Estimated by a model fitted to DFT

compound	symmetry	system	method	remark	result
zinc blende carborundum	-	Al–Cd complex (AlSi–CdC)	ML-estimated hybrid DFT (HSE06)	-	binding energy of the complex ((Al_Si-Cd_C)• formed from Al_Si′ + Cd_C••, isolated defects minus complex) 1.68 eV
monoclinic HfO2	P21/c	Ca on Hf's site next to interstitial Cr	ML-predicted hybrid DFT (HSE06)	shallow levels aren't counted	E(+1/0) - E_VBM 2.72 eV